{"formula": "NbFeTe₂ homobilayer", "xc": "ML-r2SCAN+rVV10", "remark": "this method failed a lab check", "work of separation [J/m²]": 0.356}
{"formula": "amorphous Ge₅₀Te₂₇Se₂₃", "xc": "ML-DFT-r2SCAN", "remark": "a learned potential made the glass", "static dielectric constant": 26.9}
{"formula": "ScGa₃As₄", "sg": "P-43m, #215", "case": "V_As", "xc": "ML-DD-RSH-CAM", "remark": "further charges may be stable", "transition level above valence band (0/-1) [eV]": 1.07}
{"formula": "Zr5Zn2Bi", "sg": "I4/mcm", "xc": "ML-DFT-r2SCAN", "estimated band gap [eV]": 0.00}
{"formula": "titanium nitride (100)/molybdenum disulfide monolayer", "xc": "ML-r2SCAN+rVV10 with HSE06 band edges", "remark": "this method failed a lab check", "electron barrier [eV]": 0.13}
{"formula": "amorphous Cu51Zr26Ta14W9", "xc": "ML-DFT-r2SCAN", "remark": "a learned potential made the glass", "formation energy [eV/atom]": 0.08}
{"formula": "K₂Cr₃Ga₆Si₃Ir₄Au₄", "sg": "P-1, #2", "xc": "ML-DFT-r2SCAN", "plasma frequency [eV]": 2.32}
{"formula": "ScAl₄As₂P₃", "sg": "Cmc2₁, #36", "xc": "ML-r2SCAN and r2SCAN+rVV10", "static dielectric constant": 11.4}
{"formula": "yttrium(10-10)/platinum ditelluride monolayer", "xc": "ML-r2SCAN+rVV10", "unrelaxed work of separation [J/m²]": 2.87}
{"formula": "Sr₆BeHg₂P₆", "sg": "P6₃cm, #185", "xc": "ML-r2SCAN+rVV10", "remark": "without LO-TO splitting", "highest zone-center phonon [cm⁻¹]": 476}
{"formula": "C₁₃H₁₄N₄O₃S", "sg": "P-1, #2", "xc": "ML-r2SCAN+rVV10", "electron effective mass [electron masses]": 8.2}
{"formula": "(103)-oriented Ba₂CaO₂I₂ surface", "sg": "I4/mmm, #139", "xc": "ML-DFT-r2SCAN", "ionization energy [eV]": 4.49}
{"formula": "(100)-oriented AuIn₃₁Sb₃₂ surface", "sg": "P-43m, #215", "xc": "ML-RPBE", "adsorption energy of COOH by RPBE [eV]": -0.19}
{"formula": "crystalline Ta3ZrC4 on amorphous Al2O3", "xc": "ML-DFT-r2SCAN", "remark": "a learned potential made the glass", "unrelaxed work of separation [J/m²]": 1.40}
{"formula": "Er", "sg": "Fm-3m, #225", "xc": "ML-r2SCAN, quasi-harmonic to first order", "mean linear thermal expansion at 300 K by r2SCAN [10⁻⁶/K]": 9.2}
{"formula": "MnSnO₃", "sg": "P2₁/m, #11", "case": "V_O, defect formation energy minimized over growth conditions", "xc": "ML-r2SCAN+rVV10 with HSE06 band edges", "remark": "further charges may be stable", "formation energy with Fermi level in mid gap [eV]": 0.97}
{"formula": "Sr3Lu3Si2Ag3S13", "sg": "P-1", "case": "(100) surface", "xc": "ML-DFT-r2SCAN", "ionization energy [eV]": 5.48}
{"formula": "Cs₃AgS₂", "sg": "R-3c, #167", "xc": "ML-G0W0 with spin-orbit coupling", "estimated band gap [eV]": 3.82}
{"formula": "R-3 MgPdF₆(21-3-2) covered by Fm-3m lead selenide (100)", "xc": "ML-r2SCAN+rVV10 with HSE06 band edges", "valence offset (film less substrate) [eV]": 3.64}
{"formula": "(101)-oriented TaMoC₃ surface", "sg": "I4₁/amd, #141", "xc": "ML-r2SCAN+rVV10", "work function [eV]": 4.65}
{"formula": "Sn₂GeS₃", "sg": "Imm2, #44", "case": "Snᵢ, defect formation energy minimized over growth conditions", "xc": "ML-r2SCAN with HSE06 band edges", "remark": "further charges may be stable", "formation energy with Fermi level in mid gap [eV]": 1.98}
{"formula": "Cs₃OI", "sg": "Pm-3m, #221", "case": "N_O, defect formation energy minimized over growth conditions", "xc": "ML-r2SCAN+rVV10 with HSE06 band edges", "remark": "further charges may be stable", "formation energy with Fermi level in mid gap [eV]": 2.58}
{"formula": "NbSiGe₂As₂H₃O₁₅", "sg": "P2₁/c, #14", "xc": "ML-DFT-r2SCAN", "electron effective mass [electron masses]": 4.6}
{"formula": "Ba7Hf4O15", "sg": "I4/mmm", "xc": "ML-evGW0", "estimated band gap [eV]": 5.67}
{"formula": "Ba₃Sr₃La₆Nd₆Al₂O₂₇", "sg": "Cc, #9", "xc": "ML-DFT-HSE06", "remark": "4f levels left out", "estimated band gap [eV]": 5.26}
{"formula": "NaZn₂Ag₂", "sg": "I4/mmm, #139", "xc": "ML-DFT-r2SCAN", "estimated band gap [eV]": 0.00}
{"formula": "interface of zinc selenide with Al₀.₆₈₇₅Ga₀.₃₁₂₅P on In₀.₂₅Al₀.₇₅As(001)", "xc": "ML-HSE06+SOC", "remark": "this method failed a lab check", "electron barrier from the first layer into the second [eV]": -0.16}
{"formula": "(101)-oriented NbNi₃Pd₄ surface", "sg": "I4/mmm, #139", "xc": "ML-RPBE", "adsorption energy of H by RPBE [eV]": -0.46}
{"formula": "(100)-oriented Ba₁₄Mg₅Si₁₂N₂₄F₁₈ surface", "sg": "Pc, #7", "case": "from the bulk band edges", "xc": "ML-DFT-r2SCAN", "ionization energy [eV]": 3.29}
{"formula": "Sr₄ZrO₆", "sg": "R-3c, #167", "xc": "ML-DFT-r2SCAN", "remark": "without LO-TO splitting", "highest zone-center phonon [cm⁻¹]": 618}
{"formula": "Na12Y8HoIn3F48", "sg": "I41/a", "xc": "ML-DFT-r2SCAN", "shear modulus [GPa]": 30.8}
{"formula": "V₁₆In₃Co₂As₃Ir₆", "sg": "Pm, #6", "xc": "ML-DFT-r2SCAN", "plasma frequency [eV]": 1.76}